Surrogate-model predictions for known or invented materials.

compound; theory; remark; energy of formation per atom [eV per atom]
melt-quenched amorphous Si0.64Mg0.23Al0.13Ox; ML-r2SCAN meta-GGA; a learned potential made the glass; -2.94
amorphous Ge50Ga18Se32; ML-r²SCAN+D3; a learned potential made the glass; -0.20
melt-quenched amorphous Si0.76Y0.15La0.05Ti0.04Ox; ML-r2SCAN meta-GGA; a learned potential made the glass; -3.09
melt-quenched amorphous silicon magnesium oxynitride (Si0.78Mg0.22O1.599N0.12); ML-r2SCAN meta-GGA; a learned potential made the glass; -2.75